Machine-learning estimates, not calculations

formula; theory; remark; work of separation [J/m²]
InGaO3(0001)/Xe(111); surrogate r2SCAN+rVV10; -; 0.17
Nb5Si3(100)/Ba4As2O(001); surrogate r2SCAN+rVV10; this method failed a lab check: work of separation; 1.66